A fitted model's guesses for real and hypothetical materials.

At the ML-r2SCAN level, Ti<sub>12</sub>Ir<sub>4</sub>CN<sub>3</sub> in No. 162 shows a largest site-resolved magnetic moment of 0.151 μ_B.
At the ML-r2SCAN level, BaMnO<sub>2</sub>Se(010) surface in No. 63 shows a direction-averaged surface stress (tensile positive) of 0.41 N/m.
According to ML-r2SCAN, YCuGe in Imm2 has a lowest Drude plasma frequency of 2.45 eV.
At the ML-r2SCAN level, Sc3CAs in Pnma shows an absorptive part of the interband relative permittivity at 3 eV of 10.5.